Surrogate-model predictions

According to estimated r²SCAN+rVV10, Pm-3n V3Si(110) on Pna21 BiInO3(100) (remark: this method failed a lab check: work of separation) has a work of interfacial separation of 3.42 J/m^2.
At the estimated r²SCAN+rVV10 level, Mo(110) on HfN(110) (rock salt structure) (remark: this method has passed no lab check, and failed one on pairs that react) shows a work of separation (WoS) of 4.18 J/m^2.